# Approximate values from a learned model for known or invented materials

## Gd6WO12 (space group R-3), interstitial O, in the growth that favours it most
ML-r2SCAN+rVV10 with HSE06 band edges results
remark: further charges may be stable
formation energy with Fermi level at valence band top (charge -1): 4.34 eV

## HfPt9Zn2 (space group Immm)
ML-r2SCAN meta-GGA results
reflectance (633 nm): 57.8 %

## Zr6Ta3AlIn2 (space group P21)
ML-r2SCAN meta-GGA results
states at the Fermi level: 0.98 per eV per atom

## La₅Sb₄Te (space group Immm, #71)
ML-r2SCAN meta-GGA results
lowest plasma frequency: 2.50 eV